Estimated by a model fitted to DFT

A complex of the Na_Hf substitutional defect and O at an interstitial site at nearest-neighbour separation in monoclinic HfO2 (space group P21/c) was studied in surrogate HSE06 (remark: shallow levels aren't counted), where its transition level above valence band (+1/0) equals 1.03 eV.

Within ML-HSE06, a complex of Sb replacing an Al atom and Y in place of one Al atom in sapphire (Al2O3) (remark: shallow levels aren't counted) is found to have a +2/0 charge-state transition energy above the VBM of 4.57 eV.

The O vacancy beside Be substituting for In in bixbyite In2O3 (space group Ia-3) was studied in surrogate HSE06 (remark: shallow levels aren't counted), where its transition level above valence band (+2/+1) equals 0.52 eV.

Within estimated HSE06, N on O's site next to Sn on Zr's site in monoclinic ZrO2 (space group P21/c) (remark: shallow levels aren't counted) is found to have a ε(-1/-3) − E_V of 4.61 eV.